Crystal & Space group & Case & Functional & Predicted surface band gap [eV] \\
\hline
MgBe2Zn3Cu6O12 & C2 & (001) surface & ML-r²SCAN+U & 0.70 \\
Ca3Y2S6(31-2) slab & C2/m, monoclinic & - & ML-r²SCAN+rVV10 & 2.23 \\
Na4HgAs2(10-11) slab & R-3m, rhombohedral & - & ML-r²SCAN+rVV10 & 1.00 \\
CaNa2MnV2O8 & P-3 & (10-10) surface & ML-r²SCAN+U & 2.40 \\
Cs3GaP2(110) slab & P4_2nm, tetragonal & - & ML-r²SCAN+rVV10 & 0.86 \\
Mn(YSe)2(PSe4)2(001) slab & P2_1/c, monoclinic & - & ML-r²SCAN+U & 0.97 \\
vanadia(010) slab & C2/m, monoclinic & - & ML-r²SCAN & 1.91 \\
C8H9N5O2S(010) slab & P-1, triclinic & - & ML-r²SCAN & 3.33 \\
Sr3BeTe4(100) slab & P-43m, cubic & - & ML-r²SCAN+rVV10 & 1.92 \\
SrZnF4 & Cmc21 & (010) surface & ML-r²SCAN & 5.29 \\
C6H6NiN8O4(001) slab & P2_1/c, monoclinic & - & ML-r²SCAN+rVV10 & 2.41 \\
RbCrSbO6(110) slab & P4_2nm, tetragonal & - & ML-r²SCAN+U & 0.69 \\
BiSnBO4(10-1) slab & P2_1, monoclinic & - & ML-r²SCAN+rVV10 & 2.19 \\
Sn3(Hf2O7)2(11-1) slab & P2_1/c, monoclinic & - & ML-r²SCAN & 2.52 \\
Ba2Ni(SeO3)3(102) slab & P2_12_12, orthorhombic & - & ML-r²SCAN+U & 3.21 \\
Zn3ZrS5 & C2/m & (20-1) surface & ML-r²SCAN+rVV10 & 0.94 \\